calcium ferrite-type strontium scandate by ML-r2SCAN -> average linear thermal expansivity at room temperature 9.4 ppm/°C
ZrTaN (zirconium tantalum nitride) (space group P3m1, #156), (11-20) surface by ML-r2SCAN -> work function 3.55 eV
In0.375Ga0.625As/In0.8125Ga0.1875As on InP(001) by ML-HSE06 with spin–orbit coupling (remark: this method failed a lab check) -> CBO (In0.8125Ga0.1875As − In0.375Ga0.625As) -0.15 eV
β-In0.25Ga1.75O3/β-Al1.25Ga0.75O3 heterojunction, coherently strained to (−201)-oriented β-Ga2O3 by an ML model of a dielectric-dependent hybrid with spin–orbit coupling (remark: this method failed a lab check) -> VBO (β-In0.25Ga1.75O3 − β-Al1.25Ga0.75O3) 0.41 eV
Ca6Bi3As (calcium bismuth arsenide) (space group P2_1/c, #14) by ML-r2SCAN+rVV10 -> shear modulus 14.9 GPa
tetragonal Ba3TiS5(001)/γ-AgI(110) heterointerface by ML-r2SCAN+rVV10 with HSE06 band edges -> VBO (Ba3TiS5 − AgI) 0.58 eV
BiScO3/Ba0.5Ca0.5TiO3 heterojunction, coherently strained to (001)-oriented SrSn0.25Ti0.75O3 by an ML model of a dielectric-dependent hybrid with spin–orbit coupling (remark: this method failed a lab check) -> CBO (Ba0.5Ca0.5TiO3 − BiScO3) -0.92 eV
CsRbTiS3 (cesium rubidium titanium sulfide) (space group C2/m, #12) by ML-r2SCAN+rVV10 -> heat of formation -1.62 eV per atom